Properties predicted by machine learning for materials that may not exist (not calculations).

Calculations on InP (110) [F-43m] on CsO (011) [Immm], lattice match 2 with ML-r2SCAN+rVV10 (remark: this method failed a lab check) yield a work of separation of 0.29 J/m².
With ML-DFT-r2SCAN, we obtain for the (112) Co2Sr5N4 surface (P4/ncc) an ionization energy of 2.37 eV.
Calculations on amorphous Hf61Ti29Nb10 oxide with ML-r2SCAN with HSE06's shift (remark: a learned potential made the glass; this method failed a lab check) yield a predicted Tauc gap of 4.24 eV.
With ML-DFT-r2SCAN, we obtain for the (001) CdNiZr surface (Cmcm) a work function of 4.02 eV.
With ML-r2SCAN+rVV10 with HSE06 band edges, we obtain for P63/mmc Ru(0001) on Ibam SiSe2(100) (remark: this method failed a lab check) an electron barrier of 1.04 eV.
With ML-r2SCAN+rVV10, we obtain for a-Mg9Ge10Te81 (remark: a learned potential made the glass) a formation energy of -0.03 eV/atom.
With ML-r2SCAN+rVV10, we obtain for La (001) bonded to B-terminated NbB2 (0001) (aluminium diboride type) (remark: this method failed a lab check) a work of separation of 4.04 J/m².
With ML-r2SCAN+rVV10 with HSE06 band edges, we obtain for Sb(0001) on TiO2(100) (rutile structure) an electron barrier of 0.34 eV.
With ML-HSE06 + spin-orbit coupling, we obtain for ZnSe/In0.8125Al0.0625Ga0.125P on GaAs(001) (remark: this method failed a lab check) an electron barrier from the first layer into the second of -0.18 eV.
With ML-DFT-r2SCAN, we obtain for amorphous 52.9SiO2-20.6K2O-14.7Al2O3-11.8B2O3 (mol%) (remark: a learned potential made the glass) a static dielectric constant of 5.62.
With ML-DFT-r2SCAN, we obtain for the Ba–Ge exchange defect in Ba2Ge7O16 (R-3) (charge: 0) an energy to exchange two nearby atoms of 7.23 eV.
Calculations on the (001) surface of RbMn2Se4 (P2/m) with ML-DFT-r2SCAN yield a work function of 1.83 eV.